compound & space group & theory & optical reflectivity R at 650 nm [%] \\
\hline
Sc$_4$Ir$_2$Zn$_5$ & #10 & ML-r²SCAN & 61.9 \\
Sc$_3$BAs & #63 & ML-r²SCAN & 44.8 \\
YAgGaZr & #47 & ML-r²SCAN & 52.9 \\
MgCu8Ir2N & P-4m2 & ML-r²SCAN & 61.2 \\
Bi7TePtRh2 & P21/c & ML-r²SCAN+rVV10 & 60.5 \\
ZrAl$_3$B$_4$ & #38 & ML-r²SCAN & 51.3 \\
La$_2$Y$_2$Pt$_2$Au$_5$ & #30 & ML-r²SCAN & 52.3 \\
SrMn$_3$Sn$_2$ & #194 & ML-r²SCAN & 46.0 \\
La$_3$Rh$_8$Au & #166 & ML-r²SCAN & 65.3 \\
Sc$_6$Ge$_2$AsS$_3$ & #12 & ML-r²SCAN & 41.7 \\
NbAs & #63 & ML-r²SCAN & 51.9 \\
CaLa$_3$Be$_{14}$Al$_6$ & #187 & ML-r²SCAN & 56.7 \\
La$_6$Fe$_{10}$Co$_4$Cu$_9$Au$_6$ & #12 & ML-r²SCAN & 58.8 \\
NbPd$_{12}$Au$_3$ & #189 & ML-r²SCAN & 64.7 \\
Sc5TiZn4 & P4/mmm & ML-r²SCAN & 48.7 \\
RbHo$_6$Th$_3$Sn$_2$Pt & #139 & ML-r²SCAN & 54.1 \\
Ti4CdAlO2 & P-6m2 & ML-r²SCAN & 54.7 \\
CaPt$_2$Zn$_5$ & #71 & ML-r²SCAN & 72.9 \\
La$_3$Mg$_7$Tl$_4$ & #71 & ML-r²SCAN & 61.3 \\
Ag$_3$Zn$_8$Al$_2$ & #115 & ML-r²SCAN & 78.7 \\
Al$_9$Ga$_2$Co$_3$Mo$_3$Pd$_6$ & #147 & ML-r²SCAN & 53.0 \\
Fe5W5Cu2 & C2/m & ML-r²SCAN & 59.3 \\
Mo3Pd & Pm-3n & ML-r²SCAN & 69.1 \\
La$_3$Ga$_{10}$Ni$_9$Rh & #160 & ML-r²SCAN & 56.9 \\